These calculated values have been blurred a little, so none is exact

When a nearest-neighbor Li_i–C_O pair in α-quartz SiO2 is calculated with approximate hybrid DFT (HSE06) (remark: C_O–Li_i(+1) is lower with its parts further apart), the binding energy (positive if they attract) (C_O(0) + Li_i(+1) → C_O–Li_i(+1)) is -0.22 eV.
We ran approximate hybrid DFT (HSE06) on Cd on Ga's site next to interstitial Be in wurtzite GaN (space group P63mc) and found that its binding energy (positive if they attract) (Cd_Ga(-1) + Be_i(+2) → Cd_Ga–Be_i(+1)) is 1.42 eV.
When Ga on Al's site next to interstitial Cu in α-Al2O3 (space group R-3c) is calculated with approximate hybrid DFT (HSE06), the binding energy (positive if they attract) (Fermi level at mid-gap) is 0.19 eV.